Estimates for ideal, clean interfaces

crystal; theory; remark; result
I-42m Zr3GeO8(001) on F-43m LiZnN(110); ML-estimated r2SCAN+rVV10; -; separation work 1.19 J/m²
vanadium (110)/bismuth oxychloride (001); ML-estimated r2SCAN+rVV10; this method failed a lab check: a work of adhesion's change between two substrates; ideal work of separation (W_sep) 1.59 J/m²
P63/mmc Zr(10-10) on Fm-3m Pt(100); ML-estimated r2SCAN+rVV10; -; separation work 6.32 J/m²
Nb₃Au (110) grown on HoMg (100); ML-estimated r2SCAN+rVV10; -; separation work 3.31 J/m²
cubic hafnium oxide (110) grown on zinc selenide (110); ML-estimated r2SCAN+rVV10; -; separation work 0.76 J/m²
Fddd Sc2Te3(001) on Pbam PbZrO3(100); ML-estimated r2SCAN+rVV10; -; separation work 0.66 J/m²
Pnma Co2Si(100) on P4/mmm MnPt(110); ML-estimated r2SCAN+rVV10; -; separation work 4.25 J/m²
cobalt disilicide (110) grown on yttrium borate (100); ML-estimated r2SCAN+rVV10; this method failed a lab check: work of separation; separation work 1.4 J/m²
HoHg (111) grown on lead iodide (0001) [4H polytype]; ML-estimated r2SCAN+rVV10; this method failed a lab check: work of separation; separation work 1.39 J/m²
tantalum (100) grown on calcium scandate (100); ML-estimated r2SCAN+rVV10; this method failed a lab check: work of separation; separation work 1.58 J/m²
nickel (111) grown on VNi₃ (001); ML-estimated r2SCAN+rVV10; -; separation work 5.37 J/m²
tin dioxide (100) grown on sodium sulfide (111); ML-estimated r2SCAN+rVV10; -; separation work 0.56 J/m²